Neural-network predictions for known or invented materials (not first-principles results):

[ML-DFT (r2SCAN)] Ti2Ga on Si(110): interfacial energy = 0.24 J/m2
[ML-DFT (r2SCAN)] GdSi contact on 4H-SiC(0001̄): interfacial energy = 1.93 J/m2
[ML-DFT (r2SCAN)] NiSb contact on Ge(111): interfacial energy = 0.63 J/m2
[ML-DFT (r2SCAN)] Zn contact on InGaP₂(001): interfacial energy = 0.42 J/m2
[ML-DFT (r2SCAN)] HfPd₃ contact on 4H-SiC(0001): interfacial energy = 1.66 J/m2
[ML-DFT (r2SCAN)] TiIr₃ contact on ZnO(101̄0): interfacial energy = 0.95 J/m2
[ML-DFT (r2SCAN)] NbPtSi on InAs(001): interfacial energy = 1.19 J/m2
[ML-DFT (r2SCAN)] Fe on 3C-SiC(110): interfacial energy = 4.24 J/m2